These calculated values have been blurred a little, so none is exact.

The value we adopt for the approximate HSE06 with spin–orbit coupling electron barrier from the first layer into the second of the AlGaAs (Al fraction 0.9375)–InGaAs (In fraction 0.25) heterointerface, pseudomorphic on GaAs(001) is -0.25 eV.
Estimated electron barrier from the first layer into the second for the CaHfO3–LaScO3 heterointerface, pseudomorphic on CaHfO3(001) (remark: this method failed a lab check: barrier for electrons) (approximate dielectric-dependent hybrid with spin–orbit coupling): 0.0 eV.
[approximate dielectric-dependent hybrid with spin–orbit coupling] The electron barrier from the first layer into the second for the BaZrO3–BaSnO3 heterointerface, pseudomorphic on BaSnO3(001) (remark: this method failed a lab check: barrier for electrons) is about -2.57 eV.
Applied to the β-Ga2O3–β-(Al0.625Ga0.375)2O3 heterointerface, pseudomorphic on β-Al0.75Ga1.25O3(010), approximate dielectric-dependent hybrid with spin–orbit coupling gives the electron barrier from the first layer into the second as 1.33 eV.
Applied to the ZnCdSe (Zn fraction 0.375)–MgSe heterointerface, pseudomorphic on InP(001), approximate HSE06 with spin–orbit coupling gives the electron barrier from the first layer into the second as 0.9 eV.
We report the approximate HSE06 with spin–orbit coupling electron barrier from the first layer into the second for InAs/In0.875Ga0.125As0.3125P0.6875 on InP(001) as about 0.30 eV.
Based on approximate HSE06 with spin–orbit coupling, the electron barrier from the first layer into the second for the InP–InAsP (P fraction 0.5) heterointerface, pseudomorphic on InP(110) is estimated at about -0.07 eV.
The approximate HSE06 with spin–orbit coupling result for the electron barrier from the first layer into the second of AlSb/Al0.3125Ga0.6875Sb on GaSb(001) is -0.2 eV.
Here the electron barrier from the first layer into the second for the β-Ga2O3–β-(Al0.75In0.25)2O3 heterointerface, pseudomorphic on β-Al1.5In0.5O3(−201) is given by approximate dielectric-dependent hybrid with spin–orbit coupling as about 0.82 eV.
The electron barrier from the first layer into the second that approximate HSE06 with spin–orbit coupling assigns to the HgZnSe (Hg fraction 0.0625)–ZnMgSe (Zn fraction 0.875) heterointerface, pseudomorphic on GaAs(110) is about 0.2 eV.
In approximate HSE06 with spin–orbit coupling, the electron barrier from the first layer into the second associated with the SiSn (Sn fraction 0.125)–SiGe (Ge fraction 0.28125) heterointerface, pseudomorphic on Si(001) is about 0.27 eV.
The electron barrier from the first layer into the second for Al0.5625Ga0.4375As/GaAs0.9375Sb0.0625 on GaAs0.9375Sb0.0625(001), according to approximate HSE06 with spin–orbit coupling, is -0.2 eV.
The table lists the approximate dielectric-dependent hybrid with spin–orbit coupling electron barrier from the first layer into the second for β-Al0.25In0.5Ga1.25O3/β-In0.25Ga1.75O3 on β-In0.25Ga1.75O3(−201) as about 0.0 eV.
The approximate HSE06 with spin–orbit coupling electron barrier from the first layer into the second for the AlGaN (Al fraction 0.625)–InAlN (In fraction 0.0625) heterointerface, pseudomorphic on AlN(0001) is 0.0 eV.
In approximate HSE06 with spin–orbit coupling, the electron barrier from the first layer into the second associated with InAs/In0.4375Ga0.5625As0.0625P0.4375Sb0.5 on InAs(001) is 0.70 eV.
Evaluating the electron barrier from the first layer into the second for the LaAl0.75Y0.25O3–SrSnO3 heterointerface, pseudomorphic on LaGa0.5In0.5O3(001) (remark: this method failed a lab check: barrier for electrons) with approximate dielectric-dependent hybrid with spin–orbit coupling gives -2.70 eV.
With the approximate HSE06 with spin–orbit coupling functional, the electron barrier from the first layer into the second for the InAsP (P fraction 0.875)–InGaAs (In fraction 0.625) heterointerface, pseudomorphic on InP(001) works out to -0.15 eV.
The approximate dielectric-dependent hybrid with spin–orbit coupling prediction for the electron barrier from the first layer into the second of the LaGa0.25Y0.75O3–SrHfO3 heterointerface, pseudomorphic on BaHf0.25Ti0.75O3(001) (remark: this method failed a lab check: barrier for electrons) is about -0.6 eV.
